These calculated values have been blurred a little, so none is exact

| Formula | Symmetry | Case | Functional | Remark | Result |
|---|---|---|---|---|---|
| 4H-silicon carbide | - | Sc at the Si position paired with vanadium at the Si position | approximate HSE06 | - | pairing energy (neutral pair from neutral constituents, positive = bound) 1.6 eV |
| beta-gallium oxide | - | F at the O position paired with Li at the Ga position | approximate HSE06 | - | pairing energy ((F_O–Li_Ga)[0] from F_O[+] + Li_Ga[-], positive = bound) 1.35 eV |
| monoclinic HZO | Pc, #7 | W at the Hf position paired with a Zr-site vacancy, alloy in an ordered configuration | approximate HSE06 | v_Zr can rearrange into a lower defect; a level of W_Hf–v_Zr may be missing | pairing energy ((W_Hf–V_Zr)[3-] from W_Hf[+] + V_Zr[4-], positive = bound) 1.41 eV |
| germanium-I | - | P–vacancy pair (E center) | approximate HSE06 | - | pairing energy (Fermi energy at the conduction band edge, positive = bound) 1.08 eV |